Predictions of a model fitted to DFT (not calculations).

compound	functional	remark	Schottky barrier height for electrons [eV]
Fm-3m ThN(111) contact to P-6m2 InSe(0001)	ML-r²SCAN+rVV10 with HSE06 band edges	this method failed a lab check	0.68
Pnma ZrPtGe(001) contact to R-3m KErTe<sub>2</sub>(0001)	ML-r²SCAN+rVV10 with HSE06 band edges	this method failed a lab check; 4f levels left out	1.78
I4/mmm Mn<sub>2</sub>Au(001) contact to Pnna GeAsSe(001)	ML-r²SCAN+rVV10 with HSE06 band edges	this method failed a lab check	1.20
P-3m1 Ag2F(01-11) on Fm-3m Na2O(111)	ML-r²SCAN+rVV10 with HSE06 band edges	this method failed a lab check	2.39
Fm-3m Pt(111) contact to I-42d AgInSe<sub>2</sub>(110)	ML-r²SCAN+rVV10 with HSE06 band edges	this method failed a lab check	-0.20
P4/mmm SrNb4O6(001) on Pm-3m BaSnO3(100)	ML-r²SCAN+rVV10 with HSE06 band edges	this method failed a lab check	-0.69
Im-3m Nb(110) on I-42d AgGaSe2(101)	ML-r²SCAN+rVV10 with HSE06 band edges	this method failed a lab check	0.26
Fm-3m TiN(100) contact to I-42m Cu<sub>2</sub>CdGeSe<sub>4</sub>(103)	ML-r²SCAN+rVV10 with HSE06 band edges	this method failed a lab check	0.16
Pm-3m YB6(111) on P-3m1 HfS2(0001)	ML-r²SCAN+rVV10 with HSE06 band edges	this method failed a lab check	0.16
I4/mmm In(001) on I-42m Ag2ZnSnS4(001)	ML-r²SCAN+rVV10 with HSE06 band edges	this method failed a lab check	0.15
P-6m2 NbN(10-11) contact to C2/c LiTa<sub>3</sub>O<sub>8</sub>(110)	ML-r²SCAN+rVV10 with HSE06 band edges	this method failed a lab check	0.44
P4/mcc NbTe<sub>4</sub>(100) contact to Cmc2<sub>1</sub> Rb<sub>2</sub>Se<sub>3</sub>(010)	ML-r²SCAN+rVV10 with HSE06 band edges	this method failed a lab check	0.85
I4/mcm Mo<sub>5</sub>Ge<sub>3</sub>(110) contact to P4/nmm BiOCl(001)	ML-r²SCAN+rVV10 with HSE06 band edges	this method failed a lab check	-0.32
I4/mmm In(101) on F-43m GaAs(110)	ML-r²SCAN+rVV10 with HSE06 band edges	this method failed a lab check	0.86
R-3m PdCoO<sub>2</sub>(01-15) contact to P2<sub>1</sub>/m HfS<sub>3</sub>(001)	ML-r²SCAN+rVV10 with HSE06 band edges	this method failed a lab check	0.33
P6/mmm ScB<sub>2</sub>(10-11) contact to R-3c Al<sub>6</sub>Ge<sub>5</sub>(10-11)	ML-r²SCAN+rVV10 with HSE06 band edges	this method failed a lab check	0.50